Estimates, from a fitted model

Columns: ML-estimated formation enthalpy [eV/atom]; ML-estimated coefficient of thermal conductivity [W m⁻¹ K⁻¹]
Ba1 Co1 O6 Se2 = -1.63 1.60
Sb₁.₈₅Bi₀.₁₅Pd = -0.38 11.2
Hg6 O4 Zn1 = -0.51 1.33
Co1 Li4 O6 W1 = -2.19 2.56
CoH2SeO5 = -1.05 2.29
Hf1 O4 Pd1 (space group Pbcn, #60) = -2.12 7.9
Cd1 Mg1 Se2 = -1.08 3.71
Na1 O2 Rb3 = -1.24 1.17